Neural-network predictions for real and hypothetical materials (not first-principles results):

According to ML-r2SCAN shifted to the HSE06 gap, FeIn2S4 (P1) has a RI at 589 nm of 2.5.

At the ML-r2SCAN level, orthorhombic scandium niobium boride (ScNb2B4) (Immm) shows a real part ε_1 of the complex permittivity for 633 nm light of 6.